# A fitted model's guesses (not first-principles results)

The (110) surface of Ge2ZrN (Cmmm) was studied in ML-r²SCAN, where its WF equals 4.1 eV.